a-Al0.51Ca0.36Ta0.13Ox | ML-r2SCAN+rVV10 (remark: a learned potential made the glass) | E_form: -3.27 eV/atom
amorphous aluminum lanthanum boron oxide (La/(Al+La+B) = 0.24, B/(Al+La+B) = 0.07) | ML-r2SCAN+rVV10 (remark: a learned potential made the glass) | E_form: -3.33 eV/atom
Co–Fe–Si–B metallic glass (56 at.% Co, 34 at.% Fe, 4 at.% Si and 6 at.% B) | ML-r2SCAN (remark: a learned potential made the glass) | E_form: 0.03 eV/atom
a-Nb–Ge–Sb–Te (20 at.% Nb, 28 at.% Ge, 12 at.% Sb and 40 at.% Te) | ML-r2SCAN+rVV10 (remark: a learned potential made the glass) | E_form: -0.10 eV/atom